Machine-learning estimates, not calculations

When Ti5Al2C3(0001) on top of PtSb(10-10) is calculated with ML-predicted r²SCAN+rVV10, the work of separation per unit area is 3.21 J m-2.

When the Ti-ended PbTiO3(100) (tetragonal perovskite type)/K(110) interface is calculated with ML-predicted r²SCAN+rVV10 (remark: this method failed a lab check: a work of adhesion's change between two substrates), the interface separation energy is 1.08 J m-2.

We ran ML-predicted r²SCAN+rVV10 on ThTe(111) on top of WSi2(110) and found that its work of separation per unit area is 2.73 J m-2.

When Cu3Ge(100) on top of Ni3C(10-14) is calculated with ML-predicted r²SCAN+rVV10, the work of separation per unit area is 3.5 J m-2.